Learned estimates of DFT results for materials that may not exist.

ML-r2SCAN meta-GGA gives Mg<sub>2</sub>PdGa [#176] a free-carrier plasma frequency of 4.50 eV.
ML-r2SCAN+rVV10 gives TiO2-terminated BaTiO<sub>3</sub>(001) with a CuZn(110) overlayer (remark: this method failed a lab check) a W<sub>sep</sub> of 1.09 J/m2.